# Surrogate-model predictions for possibly hypothetical materials (not first-principles results)

At the ML-r2SCAN meta-GGA level, Sr3Mg3Zn8 in #71 shows a shear elastic modulus of 22.9 GPa.

At the ML-HSE06 with spin–orbit coupling level, Al0.625Ga0.375N/Mg0.375Zn0.625O on GaN(0001) (remark: this method failed a lab check) shows an Ec(second layer) - Ec(first layer) of -0.63 eV.